Properties predicted by machine learning for known or invented materials.

Formula & Functional & Remark & VBM of the first layer relative to the second layer [eV] \\
\hline
β-AlIn0.25Ga0.75O3/β-AlGaO3 on β-AlIn0.5Ga0.5O3(−201) & an ML model of a dielectric-dependent hybrid+SOC & this method failed a lab check & 0.09 \\
SrSnO3/Y0.5Bi0.5Sc0.75Lu0.25O3 on LaInO3(001) & an ML model of a dielectric-dependent hybrid+SOC & this method failed a lab check & -1.41 \\
interface of calcium zirconate with BaSn$_{0.5}$Zr$_{0.5}$O$_{3}$ on SrGeO$_{3}$(001) & an ML model of a dielectric-dependent hybrid+SOC & this method failed a lab check & 0.17 \\
interface of strontium hafnate with BaTi$_{0.25}$Hf$_{0.75}$O$_{3}$ on BaSn$_{0.75}$Ge$_{0.25}$O$_{3}$(001) & an ML model of a dielectric-dependent hybrid+SOC & this method failed a lab check & -0.24 \\
BaTiO3/La0.5Bi0.5In0.5Lu0.5O3 on NaNb0.75Sb0.25O3(001) & an ML model of a dielectric-dependent hybrid+SOC & this method failed a lab check & -0.82 \\
interface of β-In$_{0.25}$Al$_{0.75}$GaO$_{3}$ with β-Al$_{1.5}$In$_{0.25}$Ga$_{0.25}$O$_{3}$ on β-Al$_{0.75}$In$_{0.25}$GaO$_{3}$($\bar{2}$01) & an ML model of a dielectric-dependent hybrid+SOC & this method failed a lab check & 0.25 \\
K0.5Ag0.5Nb0.5Sb0.5O3/KTa0.5Nb0.5O3 on LaInO3(001) & an ML model of a dielectric-dependent hybrid+SOC & this method failed a lab check & -0.07 \\
interface of Ag$_{0.5}$K$_{0.5}$NbO$_{3}$ with strontium zirconate on SrTiO$_{3}$(001) & an ML model of a dielectric-dependent hybrid+SOC & this method failed a lab check & 0.87 \\
interface of SrTi$_{0.5}$Hf$_{0.5}$O$_{3}$ with strontium titanate on SrZr$_{0.75}$Ti$_{0.25}$O$_{3}$(001) & an ML model of a dielectric-dependent hybrid+SOC & this method failed a lab check & -0.57 \\
interface of PbTi$_{0.75}$Zr$_{0.25}$O$_{3}$ with lead metastannate on SrTiO$_{3}$(001) & an ML model of a dielectric-dependent hybrid+SOC & this method failed a lab check & 0.52 \\
interface of silver niobate with K$_{0.5}$Ag$_{0.5}$Nb$_{0.5}$Sb$_{0.5}$O$_{3}$ on AgNbO$_{3}$(001) & an ML model of a dielectric-dependent hybrid+SOC & this method failed a lab check & 0.77 \\
Sr0.5Pb0.5SnO3/LaAl0.75Y0.25O3 on SrTiO3(001) & an ML model of a dielectric-dependent hybrid+SOC & this method failed a lab check & 0.63 \\